We used a machine-learned model to estimate what the named method would give for every value below; these are not calculations or measurements. Some random noise has been added.

Within the ML-estimated r2SCAN approximation, the relaxed separation work (lower of the values for leaving the impurity on the film or on the substrate) for the Re(0001)/AlN(11-20) (wurtzite structure) boundary decorated with Al at an areal density of 8.7 nm^-2 (remark: not checked against measurements) takes the value about 2.09 J/m2.
The predicted segregation energy (best interface site versus semiconductor bulk, negative values favour pile-up) for the Co_i defect placed at the ScPd3-on-Ge(111) interface (remark: an idealized interface), using ML-estimated r2SCAN, is -2.03 eV.
Method: ML-estimated HSE06; property: trapping energy (energy released when the neutral cluster binds one more neutral interstitial); structure: a vacancy decorated with two C on adjacent substitutional sites in Si after capturing the Co interstitial; value: about 3.32 eV.
The entry for F at a site normally held by O adjacent to the Ta interstitial in TiO2 (P42/mnm) records the ML-estimated HSE06 association energy (energy released on pairing, with all species neutral) as -0.4 eV.
Based on ML-estimated HSE06, the neutral-pair binding energy for the N-on-O substitution and the W_i defect on neighbouring sites in anatase TiO2 is estimated at about 3.3 eV.
